Machine-learning estimates, not calculations

Calculations on substitutional Hf on the Al sublattice next to a Ta atom occupying an Al site in wurtzite AlN with estimated HSE06 (remark: shallow levels aren't counted) yield a +3/+2 charge-state transition energy above the VBM of 2.77 eV.
With ML-estimated HSE06, we obtain for one F atom in an interstitial position next to interstitial Na in monoclinic HfO2 a pair binding energy (F_i(0) + Na_i(+1) → F_i–Na_i(+1)) of 0.45 eV.
With ML-HSE06, we obtain for Mo on Ga's site next to a vacancy of O in β-Ga2O3 (remark: shallow levels aren't counted) a location of ε(+5/+4) above the valence band edge of 0.73 eV.
Calculations on Au on C's site next to P on C's site in diamond (C) with ML-HSE06 yield a binding energy associated with Au_C(-2) + P_C(0) → Au_C–P_C(-2) of 3.77 eV.
With ML-estimated HSE06, we obtain for Re on the Ga sublattice in the first coordination shell of a single Ti atom replacing Ga in zinc-blende GaAs (remark: shallow levels aren't counted) a CBM-referenced depth of ε(+2/+1) of 1.04 eV.
Calculations on the nearest-neighbour pair of one Cl atom in place of a host C atom and Hf occupying one C site in 3C-SiC with surrogate HSE06 yield a binding energy (attraction positive) for Cl_C(+2) + Hf_C(0) → Cl_C–Hf_C(+2) of 0.35 eV.
With ML-predicted r2SCAN, we obtain for Cl atom at an interstitial site with charge -1 in Si (diamond-cubic) a rate-limiting migration barrier of 1.15 eV.
With estimated HSE06, we obtain for an extra, interstitial H atom next to a Ni_i interstitial in zinc-blende ZnSe in F-43m (remark: shallow levels aren't counted) a transition level for +2/+1 relative to the VBM of 0.4 eV.
With surrogate HSE06, we obtain for Fe on Zn's site next to Na on Zn's site in crystalline InGaZnO4, with Ga and Zn ordered in rows (remark: shallow levels aren't counted) an energy of the +1/0 transition below the conduction band bottom of 2.55 eV.
With estimated HSE06, we obtain for Ga at an Al site paired with interstitial Li in θ-Al2O3 a binding energy with pair and constituents neutral of 0.27 eV.
With surrogate HSE06, we obtain for the tungsten vacancy beside iron in place of one tungsten atom in 2H-WS2 in P63/mmc (remark: shallow levels aren't counted) a -1/-2 level relative to the VBM of 0.87 eV.
Calculations on Nb on Al's site next to interstitial Al in rhombohedral LaAlO3 in R-3c with ML-estimated HSE06 (remark: shallow levels aren't counted) yield a transition level above valence band (+1/0) of 5.14 eV.
With ML-predicted HSE06, we obtain for the Cu_i defect with Y on the Si sublattice as its nearest neighbour in α-quartz SiO2 (remark: shallow levels aren't counted) a (+2/+1) level measured from the valence band maximum of 0.36 eV.
Calculations on one In atom in place of a host Ga atom next to the Sb-on-Ga substitution in 3C-GaP with ML-predicted HSE06 yield an association energy for In_Ga(0) + Sb_Ga(+2) → In_Ga–Sb_Ga(+2) of 0.01 eV.
Calculations on a complex of F at an interstitial site and Cd at a site normally held by Sn at nearest-neighbour separation in rutile SnO2 with surrogate HSE06 yield an energy gain upon Cd_Sn(-1) + F_i(0) → Cd_Sn–F_i(-1) of 0.82 eV.
With ML-HSE06, we obtain for Na at an interstitial site and one Ni atom in an interstitial position side by side in monoclinic ZrO2 a binding energy of the neutral pair of 0.56 eV.
Calculations on a V_Mg vacancy beside S substituting for O in periclase (MgO) with estimated HSE06 (remark: shallow levels aren't counted) yield a 0/-2 charge-state transition energy above the VBM of 2.18 eV.
Calculations on K on Ge's site next to Zr on Ge's site in quartz-type GeO2 with surrogate HSE06 (remark: shallow levels aren't counted) yield a transition level above valence band (-2/-3) of 3.32 eV.
Calculations on a complex of substitutional calcium on the titanium sublattice and a titanium vacancy in rutile TiO2 in P42/mnm with surrogate HSE06 yield an association energy for Ca_Ti(-2) + v_Ti(-4) → Ca_Ti–v_Ti(-6) of -0.33 eV.
Calculations on Mn on the In site paired with an extra, interstitial Ni atom in cubic InP in F-43m with ML-estimated HSE06 yield a defect-pair binding energy for Mn_In(-1) + Ni_i(0) → Mn_In–Ni_i(-1) of 0.37 eV.
Calculations on Fe atom at an interstitial site with charge +3 in Sc2O3 (bixbyite) with ML-estimated r2SCAN yield a migration barrier of 1.62 eV.
Calculations on Mn migration by the interstitial mechanism in HfSiO4 in I41/amd (zircon-type, charge +3) with estimated HSE06 yield a migration barrier of 0.74 eV.
Calculations on the Be_i defect with the Br_F substitutional defect as its nearest neighbour in fluorite CaF2 with ML-predicted HSE06 yield an association energy for Br_F(+1) + Be_i(+2) → Br_F–Be_i(+3) of -0.54 eV.
With ML-predicted HSE06, we obtain for a complex of Te on the Ge site and substitutional Zn on the Ge sublattice in diamond-cubic Ge a pair binding energy at total charge 0 of 1.45 eV.